Approximate values from a learned model for materials that may not exist.

[an ML model of a dielectric-dependent hybrid with spin–orbit coupling] SrHfO3–BaTiO3 heterointerface on a (001) AgNbO3 substrate (remark: this method failed a lab check): valence band offset (SrHfO3 relative to BaTiO3) = -0.79 eV
[an ML model of a dielectric-dependent hybrid with spin–orbit coupling] YLuO3/BaZrO3 on YLuO3(001) (remark: this method failed a lab check): valence band offset (YLuO3 relative to BaZrO3) = 0.80 eV
[an ML model of a dielectric-dependent hybrid with spin–orbit coupling] β-AlGaO3/β-AlIn0.25Ga0.75O3 on β-AlGaO3(010) (remark: this method failed a lab check): valence band offset (β-AlGaO3 relative to β-AlIn0.25Ga0.75O3) = 0.05 eV
[an ML model of a dielectric-dependent hybrid with spin–orbit coupling] β-Al0.5In0.25Ga1.25O3–β-Ga0.75Al1.25O3 heterointerface on a (−201) β-Al0.25Ga1.75O3 substrate (remark: this method failed a lab check): valence band offset (β-Al0.5In0.25Ga1.25O3 relative to β-Al1.25Ga0.75O3) = 0.46 eV
[an ML model of a dielectric-dependent hybrid with spin–orbit coupling] β-Al0.75In0.5Ga0.75O3–β-Ga0.5Al1.5O3 heterointerface on a (−201) β-Al1.25In0.5Ga0.25O3 substrate (remark: this method failed a lab check): valence band offset (β-Al0.75In0.5Ga0.75O3 relative to β-Al1.5Ga0.5O3) = 0.62 eV
[an ML model of a dielectric-dependent hybrid with spin–orbit coupling] β-Al1.5In0.25Ga0.25O3–β-Ga1.25Al0.75O3 heterointerface on a (010) β-Al0.5Ga1.5O3 substrate (remark: this method failed a lab check): valence band offset (β-Al1.5In0.25Ga0.25O3 relative to β-Al0.75Ga1.25O3) = -0.22 eV
[an ML model of a dielectric-dependent hybrid with spin–orbit coupling] β-In0.5Al0.5GaO3–β-Ga2O3 heterointerface on a (010) β-Al0.75Ga1.25O3 substrate (remark: this method failed a lab check): valence band offset (β-Al0.5In0.5GaO3 relative to β-Ga2O3) = 0.29 eV
[an ML model of a dielectric-dependent hybrid with spin–orbit coupling] PbSnO3–K0.5Na0.5Ta0.25Nb0.75O3 heterointerface on a (001) NaNbO3 substrate (remark: this method failed a lab check): valence band offset (PbSnO3 relative to K0.5Na0.5Ta0.25Nb0.75O3) = 0.68 eV
[an ML model of a dielectric-dependent hybrid with spin–orbit coupling] β-Ga0.75Al1.25O3–β-Ga1.25Al0.75O3 heterointerface on a (−201) β-Ga2O3 substrate (remark: this method failed a lab check): valence band offset (β-Al1.25Ga0.75O3 relative to β-Al0.75Ga1.25O3) = -0.16 eV
[an ML model of a dielectric-dependent hybrid with spin–orbit coupling] KNb0.5Sb0.5O3/PbTiO3 on PbZr0.25Hf0.75O3(001) (remark: this method failed a lab check): valence band offset (KNb0.5Sb0.5O3 relative to PbTiO3) = -1.13 eV
[an ML model of a dielectric-dependent hybrid with spin–orbit coupling] PbTiO3–AgSbO3 heterointerface on a (001) GdScO3 substrate (remark: this method failed a lab check): valence band offset (PbTiO3 relative to AgSbO3) = 0.47 eV
[an ML model of a dielectric-dependent hybrid with spin–orbit coupling] PbSnO3–Y0.5La0.5LuO3 heterointerface on a (001) Sr0.5Ca0.5ZrO3 substrate (remark: this method failed a lab check): valence band offset (PbSnO3 relative to La0.5Y0.5LuO3) = 0.04 eV